| Crystal | Symmetry | Functional | Result |
|---|---|---|---|
| N1 Ni1 Ti2 | C2/m, monoclinic | ML-r²SCAN, from the Fermi surface | mean plasma frequency 3.1 eV |
| Fe4Pd7Pt | P-1 | ML-r²SCAN | plasma frequency 4.7 eV |
| Bi2 Ti1 | I4/mcm, tetragonal | ML-r²SCAN | plasma frequency 1.8 eV |
| Al3 Ba8 In1 Rh1 Zn3 | F222, orthorhombic | ML-r²SCAN | plasma frequency 1.8 eV |
| Fe1 Ge6 | R-3m, rhombohedral | ML-r²SCAN | plasma frequency 2.8 eV |
| C1 N2 Ta3 | Immm, orthorhombic | ML-r²SCAN | plasma frequency 7.9 eV |
| Ge7 Ti6 Zr16 | Pmmn, orthorhombic | ML-r²SCAN, from the Fermi surface | mean plasma frequency 1.9 eV |
| Ag1 Ca1 Ge3 La1 | Fmmm, orthorhombic | ML-r²SCAN | plasma frequency 2.9 eV |
| Al1 Nd2 Rh2 | Cmce, orthorhombic | ML-r²SCAN | plasma frequency 3.0 eV |
| V2Pd9Cu | P4/mmm | ML-r²SCAN | plasma frequency 3.2 eV |
| As1 P2 Sb3 Y3 | P6/mmm, hexagonal | ML-r²SCAN+rVV10 | plasma frequency 4.7 eV |
| Pd1 Pt1 Sc1 W1 | F-43m, cubic | ML-r²SCAN | plasma frequency 5.3 eV |
| Sb6Te13 | P-3m1 | ML-r²SCAN | plasma frequency 2.6 eV |
| Mg3ZnNi12 | P4/mmm | ML-r²SCAN | plasma frequency 4.7 eV |
| Ga3 Ni1 Ti2 | Pmm2, orthorhombic | ML-r²SCAN | plasma frequency 2.9 eV |
| Bi9 Mn2 Sb3 Sr2 | P4/nmm, tetragonal | ML-r²SCAN+rVV10 | plasma frequency 4.2 eV |